The following values are all machine-learning estimates of the named functional's results, rather than calculations or measurements. Some random noise has been added.

For the Fe(110)/ZnF2(110) (rutile type) interface with hydrogen at 3/4 monolayer coverage (remark: this method failed a lab check: a work of adhesion's change between two substrates), the relaxed interfacial work of separation at the estimated r²SCAN+rVV10 level of theory is 0.83 J m-2.
The estimated r²SCAN+rVV10 work of adhesion (energy per area to part the interface into relaxed surfaces, leaving the impurity where the energy is lower) for the Ag(001)/SnO2(110) (rutile type) stack with oxygen at a coverage of 0.36 ML between the layers (remark: this method failed a lab check: a work of adhesion's change between two substrates) is 1.6 J m-2.
The estimated r²SCAN+rVV10 relaxed separation work (lower of the values for leaving the impurity on the film or on the substrate) for a film of In(101) on HfSiO4(101) (zircon type) with 10.3 atoms/nm² of chlorine at the interface (remark: this method failed a lab check: a work of adhesion's change between two substrates) is 0.8 J m-2.
Estimated DFT (r2SCAN) puts the segregation energy per atom (most stable interface position minus a position inside the semiconductor) for an interstitial titanium atom at the plane of contact between La5Si3 and Ge(111) (remark: an idealized interface) at about -1.9 eV.
The short answer is that the estimated hybrid DFT (HSE06) complex binding energy (isolated defects minus complex) for neutral pair from neutral constituents for a phosphorus–chromium defect pair (P_N–Cr_i) in h-boron nitride is 0.9 eV.
Next is the Hfᵢ–Ca_Si center in zincblende Si₀.₅Ge₀.₅ (F4̄3m, chemically ordered alloy), where estimated hybrid DFT (HSE06) puts the binding energy (positive if they attract) (between neutral defects) at 2.6 eV.
The short answer is that the estimated DFT (r2SCAN) relaxed interfacial work of separation for W(110) on La2SiO5(-101) (X1 oxyorthosilicate type) with 0.24 ML of phosphorus trapped beneath the film (remark: not checked against measurements) is 0.3 J m-2.
For F on Ge's site next to Sb on Ge's site in diamond-cubic Ge (Fd-3m), the estimated hybrid DFT (HSE06) binding energy (> 0 is attractive) for neutral defects is 1.15 eV.
The table lists the estimated hybrid DFT (HSE06) complex binding energy (neutral defects, isolated defects minus complex) for Zn incorporated on the Ge sublattice next to interstitial S in zincblende Si0.5Ge0.5 (F-43m, an ordered alloy) as 1.5 eV.
The entry for the silver interstitial held at the SeV complex in diamond cubic Si (remark: all defects neutral) records the estimated hybrid DFT (HSE06) interstitial trapping energy as 4.2 eV.
In estimated hybrid DFT (HSE06), the Eb (energy released on pairing) for neutral pair from neutral constituents associated with Ba on B's site next to F on N's site in h-BN (P63/mmc) is about 7.5 eV.
The estimated hybrid DFT (HSE06) result for the total association energy (energy released when the vacancy and all dopants come together, all species neutral) of a complex of one vacancy and one Ge and three B on adjoining lattice sites in Si is 2.42 eV.
Here the relaxed work of separation (cost per unit area of detaching the film, with the impurity on the more favourable face) for the interface between K(110) and TiN(110) (rock salt type) containing oxygen impurities at 7.0e14 cm⁻² (remark: not checked against measurements) is given by estimated DFT (r2SCAN) as 1.7 J m-2.
